These calculated values have been blurred a little, so none is exact.

Property: conduction-band edge of InSb above that of SrS; system: F-43m InSb(100) on Fm-3m SrS(100); approximate r2SCAN+rVV10 with HSE06 band edges value: about -1.30 eV.
The predicted conduction-band edge of AlAs0.375P0.625 above that of GaAs for the GaAs/AlP0.625As0.375 heterojunction grown on GaAs(001), using approximate HSE06+SOC, is -0.20 eV.
For the B–vacancy pair moving on the Si sublattice in fluorite-type NiSi2 (Fm-3m), the approximate r2SCAN 3D migration barrier is about 1.55 eV.
[approximate HSE06] The pairing energy (As_Si^+1 + N_i^+1 ⇌ (As_Si–N_i)^+2, positive = bound) for the As_Si-N_i complex in 4H-SiC (remark: N_i can rearrange into a lower defect) is about -0.2 eV.
For Fe on Ga's site next to N on O's site in beta-Ga2O3 (C2/m), we find the approximate HSE06 pairing energy (neutral pair from neutral constituents, positive = bound) to be -0.2 eV.
At the approximate HSE06 level, the pairing energy (neutral pair from neutral constituents, positive = bound) for the In_Ga-V_Ga complex in α-GaN (remark: In_Ga–v_Ga can rearrange into a lower defect) is about 0.13 eV.
The migration barrier height along [1 -1 -1] that approximate r2SCAN assigns to migration of the Cu interstitial in garnet Y3Al5O12 (Ia-3d, q = +2, unpaired electrons: 1) is about 0.4 eV.
